Compound	Space group	Method	Electron density of states mass [m_e]
Mg2In12Se2S9	P2221	ML-r²SCAN	0.40
AsGaO6Ti	P-1, #2	ML-r2SCAN+rVV10	6.3
Cr4CsLa2O16Rb	P4_2/mnm, #136	ML-r²SCAN	7.1
H3N5O2Ti2	P2_12_12_1, #19	ML-r2SCAN+rVV10	7.1
LiTlRuCl6	P312	ML-r2SCAN+rVV10	11.2
Rb3ScSb2Se6	C2/m	ML-r2SCAN+rVV10	0.95
As2CsO7Y	P2_1/c, #14	ML-r²SCAN	0.54
BaCaN4Th2	Cmcm, #63	ML-r²SCAN	0.66
NaPrMo2O8	I-4	ML-r²SCAN	3.6
NaCd2InF8	Cmmm	ML-r²SCAN	0.51
Bi3Rb3Si2	P2_1/m, #11	ML-r2SCAN+rVV10	1.00
Ge4In3MgSe12Tl3U	P-1, #2	ML-r2SCAN+rVV10	3.7
BaCl2P2Sr3	Cm, #8	ML-r2SCAN+rVV10	0.96
C14H32Cl8Ni2N4O6	P-1, #2	ML-r2SCAN+rVV10	14.0
CaCdCs2F6	Fm-3m, #225	ML-r²SCAN	0.53
O8OsP2Ra	C2/m, #12	ML-r²SCAN	12.6